Estimates for ideal, clean interfaces

{"formula": "Ag3Sn(001) covered by ZrSi2(001)", "xc": "estimated r2SCAN+rVV10", "work of separation [J/m²]": 1.75}
{"formula": "PdF4(100) covered by Rb2Se(111)", "xc": "estimated r2SCAN+rVV10", "work of separation [J/m²]": 1.84}
{"formula": "Dy(0001) covered by Ru2Si(100)", "xc": "estimated r2SCAN+rVV10", "work of separation [J/m²]": 4.47}
{"formula": "Ir(001) on WO2(100) (tugarinovite structure)", "xc": "estimated r2SCAN+rVV10", "remark": "this method has passed no lab check, and failed one on pairs that react", "work of separation [J/m²]": 2.47}
{"formula": "LaOS(201) covered by GaSb(110)", "xc": "estimated r2SCAN+rVV10", "work of separation [J/m²]": 0.69}
{"formula": "cubic GeTe(100) covered by CoGa3(001)", "xc": "estimated r2SCAN+rVV10", "remark": "this method failed a lab check: work of separation", "work of separation [J/m²]": 1.57}
{"formula": "Ir(001) on top of Li3PO4(010)", "xc": "estimated r2SCAN+rVV10", "remark": "this method failed a lab check: a work of adhesion's change between two substrates", "work of separation [J/m²]": 1.03}
{"formula": "P4/mmm FePt(001) on I-42m Cu2CdSiTe4(001)", "xc": "estimated r2SCAN+rVV10", "remark": "this method failed a lab check: work of separation", "work of separation [J/m²]": 2.4}
{"formula": "tetragonal BaTiO3(100) covered by Ti(10-11)", "xc": "estimated r2SCAN+rVV10", "remark": "this method failed a lab check: work of separation", "work of separation [J/m²]": 3.49}
{"formula": "YCuS2(100) covered by LiBr(100)", "xc": "estimated r2SCAN+rVV10", "work of separation [J/m²]": 0.5}
{"formula": "Nb3Te(100) covered by Cu3Au(100)", "xc": "estimated r2SCAN+rVV10", "work of separation [J/m²]": 3.23}
{"formula": "LaSeF(10-14) covered by HoS(100)", "xc": "estimated r2SCAN+rVV10", "remark": "this method failed a lab check: work of separation", "work of separation [J/m²]": 1.05}
{"formula": "cubic CdSe(110) covered by PbS(100)", "xc": "estimated r2SCAN+rVV10", "work of separation [J/m²]": 0.52}
{"formula": "AgCoO2(0001) covered by NaNO3(0001)", "xc": "estimated r2SCAN+rVV10", "work of separation [J/m²]": 0.52}
{"formula": "TbMg(111) covered by FeNi(100)", "xc": "estimated r2SCAN+rVV10", "work of separation [J/m²]": 3.18}
{"formula": "Mg(10-10) covered by GdSb(100)", "xc": "estimated r2SCAN+rVV10", "work of separation [J/m²]": 1.33}